At the ML-DFT (r2SCAN) level, hexagonal scandium cobalt silicide Sc<sub>2</sub>Co<sub>3</sub>Si [#194] (remark: without LO-TO splitting) shows an ω<sub>max</sub>(Γ) of 365 cm⁻¹. According to ML-DFT (r2SCAN), tetragonal calcium magnesium manganese phosphide CaMg<sub>6</sub>Mn<sub>2</sub>P<sub>6</sub> [#139] (remark: without LO-TO splitting) has an ω<sub>max</sub>(Γ) of 386 cm⁻¹.